Surrogate-model predictions

[ML-predicted HSE06] polar orthorhombic HfO2, nearest-neighbor pair of a Co_i interstitial and Al at a Hf site: fixed-charge binding energy (q = +3) = 1.04 eV
[ML-estimated HSE06] α-Al2O3, La_Al-Te_O complex: charge-conserving binding energy for La_Al(0) + Te_O(+2) → La_Al–Te_O(+2) = 1.37 eV
[estimated HSE06] zinc-blende ZnSe, complex of scandium at a zinc site and a manganese atom at an interstitial site (remark: shallow levels aren't counted): location of ε(+2/+1) above the valence band edge = 1.46 eV
[surrogate HSE06] cubic BAs in F-43m, Zr_B substitutional defect paired with Fe at a site normally held by B at nearest-neighbour distance: binding energy of the +2 complex = -0.07 eV
[estimated r2SCAN] ZrO2, Ge(i) with charge +2, tetragonal: migration barrier = 1.82 eV
[ML-predicted HSE06] diamond-cubic Ge in Fd-3m, In on Ge's site next to interstitial Mn: binding energy associated with In_Ge(-1) + Mn_i(+1) → In_Ge–Mn_i(0) = 0.55 eV
[ML-predicted HSE06] rock-salt MgO, nearest-neighbour pair of Sc substituting for Mg and an extra Co atom between lattice sites: charge-conserving binding energy for Sc_Mg(+1) + Co_i(+3) → Sc_Mg–Co_i(+4) = -1.51 eV
[estimated HSE06] bixbyite In2O3, complex of beryllium substituting for indium and a carbon atom at an interstitial site: binding energy of the neutral pair = 3.73 eV